ML estimates for materials that may not exist (not simulated directly):

[ML-r²SCAN] In–Sn–Zn–O glass (22.1 at.% In, 11.6 at.% Sn, 5 at.% Zn and 61.3 at.% O) (remark: a learned potential made the glass): static k value = 15.6
[ML-r²SCAN] amorphous In40Zn29Sn16Fe15 oxide (remark: a learned potential made the glass): static k value = 15.3